| crystal | theory | remark | energy of formation per atom [eV per atom] |
|---|---|---|---|
| a-(Al2O3)0.8(Ta2O5)0.2 | ML-r²SCAN | a learned potential made the glass | -3.07 |
| amorphous Si55Sr25Al11Ti9 oxide | ML-r²SCAN | a learned potential made the glass | -3.10 |
| a-Ge10As28Sb10Se52 | ML-r2SCAN+D3 | a learned potential made the glass | -0.08 |
| a-Si0.65Y0.27Sc0.08O1.35N0.317 | ML-r²SCAN | a learned potential made the glass | -2.82 |
| a-Ga39Se12S49 | ML-r2SCAN+D3 | a learned potential made the glass | -0.70 |
| a-Bi24Ga6Ge18Te52 | ML-r2SCAN+D3 | a learned potential made the glass | -0.11 |
| a-Ge12Sb12S76 | ML-r2SCAN+D3 | a learned potential made the glass | -0.12 |
| a-(TiO2)0.458(Y2O3)0.17(Ta2O5)0.137(GeO2)0.235 | ML-r²SCAN | a learned potential made the glass | -2.97 |
| amorphous Al56S44 oxynitride with 39% N | ML-r²SCAN | a learned potential made the glass | -2.01 |
| a-Ga13Te46Se41 | ML-r2SCAN+D3 | a learned potential made the glass | -0.09 |
| a-As17Te83 | ML-r2SCAN+D3 | a learned potential made the glass | 0.12 |
| amorphous Al73Mg19Si8 oxide | ML-r²SCAN | a learned potential made the glass | -3.06 |